Surrogate-model predictions

estimated HSE06 predicts that one Y atom in place of a host Hf atom in the first coordination shell of one Be atom in place of a host Hf atom in monoclinic HfO2 (space group P21/c) has a binding energy of the pair in charge state -3 of -0.08 eV.